ML-r²SCAN with HSE06 band edges predicts that ZrGa2/silicon(100), with interfacial Li (remark: this method failed a lab check) has an electron barrier height of 0.23 eV.
ML-r²SCAN with HSE06 band edges predicts that niobium monoxide/SiGe(110) (remark: this method failed a lab check) has an electron barrier height of 0.73 eV.
ML-r²SCAN with HSE06 band edges predicts that Zr2Ga on Si(110) (remark: this method failed a lab check) has an electron barrier height of 0.31 eV.
ML-r²SCAN with HSE06 band edges predicts that ZrBi/AlGaN2(10-10) (remark: this method failed a lab check) has an electron barrier height of 1.32 eV.
ML-r²SCAN with HSE06 band edges gives PdZn on SiGe(001) (remark: this method failed a lab check) an electron barrier height of 0.73 eV.
ML-r²SCAN with HSE06 band edges gives palladium hydride/InGaP2(110) (remark: this method failed a lab check) an electron barrier height of 0.90 eV.
ML-r²SCAN with HSE06 band edges predicts that ScPt on 3C-SiC(001) (remark: this method failed a lab check) has an electron barrier height of 0.51 eV.
ML-r²SCAN with HSE06 band edges gives TaPd3/β-Ga2O3(-201) (remark: this method failed a lab check) an electron barrier height of 0.18 eV.
ML-r²SCAN with HSE06 band edges gives CoGa3/silicon(100) (remark: this method failed a lab check) an electron barrier height of 0.50 eV.
ML-r²SCAN with HSE06 band edges predicts that Nb6C5/3C-SiC(100) (remark: this method failed a lab check) has an electron barrier height of 0.32 eV.
ML-r²SCAN with HSE06 band edges predicts that Ti5Te4/c-BN(110) (remark: this method failed a lab check) has an electron barrier height of 2.68 eV.
ML-r²SCAN with HSE06 band edges gives LaZn on α-Ga2O3(0001) (remark: this method failed a lab check) an electron barrier height of 0.00 eV.
ML-r²SCAN with HSE06 band edges gives RhBi/gallium nitride (10-10) (remark: this method failed a lab check) an electron barrier height of 1.45 eV.
ML-r²SCAN with HSE06 band edges predicts that PtSn/cadmium telluride (001) (remark: this method failed a lab check) has an electron barrier height of 0.39 eV.
ML-r²SCAN with HSE06 band edges gives niobium dihydride/SiGe(100) (remark: this method failed a lab check) an electron barrier height of 0.61 eV.
ML-r²SCAN with HSE06 band edges gives Sr on AlGaN2(000-1) (remark: this method failed a lab check) an electron barrier height of 2.66 eV.
ML-r²SCAN with HSE06 band edges predicts that scandium/AlGaN2(10-10) (remark: this method failed a lab check) has an electron barrier height of 1.50 eV.
ML-r²SCAN with HSE06 band edges gives Er5Si3 on AlSb(001) (remark: this method failed a lab check; 4f levels left out) an electron barrier height of 0.68 eV.
ML-r²SCAN with HSE06 band edges predicts that NbSn2/gallium phosphide (110) (remark: this method failed a lab check) has an electron barrier height of 1.31 eV.
ML-r²SCAN with HSE06 band edges predicts that NbPd3/diamond(110) (remark: this method failed a lab check) has an electron barrier height of 4.26 eV.
ML-r²SCAN with HSE06 band edges gives Re2P/InAlP2(110) (remark: this method failed a lab check) an electron barrier height of 0.96 eV.
ML-r²SCAN with HSE06 band edges gives Sn on GaN(000-1) (remark: this method failed a lab check) an electron barrier height of 1.10 eV.
ML-r²SCAN with HSE06 band edges predicts that ScAg on InAlAs2(001) (remark: this method failed a lab check) has an electron barrier height of 0.25 eV.
ML-r²SCAN with HSE06 band edges gives Rh3Se8/c-BN(001) (remark: this method failed a lab check) an electron barrier height of 3.65 eV.